Estimates from a network trained on simulations for known or invented materials

When 31.9Y2O3·51.9SiO2·11.1Sc2O3·5.2Al2O3 glass is calculated with ML-HSE06 (remark: a learned potential made the glass), the estimated band gap (tail states included) is 5.59 eV. We ran ML-HSE06 on 25.4Al2O3·20.6La2O3·41.3SiO2·12.7Ta2O5 glass (remark: a learned potential made the glass) and found that its estimated band gap (tail states included) is 5.42 eV. We ran ML-HSE06 on La0.65Si0.35O1.137N0.359 glass (remark: a learned potential made the glass) and found that its estimated band gap (tail states included) is 4.05 eV. We ran ML-HSE06 on 79.5SiO2·20.5Y2O3 glass (remark: a learned potential made the glass) and found that its estimated band gap (tail states included) is 5.82 eV.